Calculated results with some random noise added

## monoclinic HfO2, 1NN complex of one W atom in place of a host Hf atom with a single C atom replacing O
approximate HSE06 results
remark: the host may rearrange around C_O–W_Hf(+7); C_O–W_Hf(+7) may not be converged; C_O–W_Hf can rearrange into a lower defect
fixed-charge binding energy (q = +7): -1.03 eV

## Hf0.5Zr0.5O2 in hafnia's polar orthorhombic form, with Hf and Zr in alternate (001) planes, nearest-neighbor pair of a vacant O site and a W_Hf substitution
approximate HSE06 results
binding energy of the neutral pair: 0.86 eV

## 4H-SiC in P63mc, O at a site normally held by C with one F atom in an interstitial position as its nearest neighbour
approximate HSE06 results
energy gain upon O_C(+2) + F_i(-1) → O_C–F_i(+1): 2.65 eV